These calculated values have been blurred a little, so none is exact

AlN, Ga-N pair (Ga$_{Al}$–N$_{i}$) by approximate HSE06 hybrid DFT => transition level above valence band (-1/-3) 4.45 eV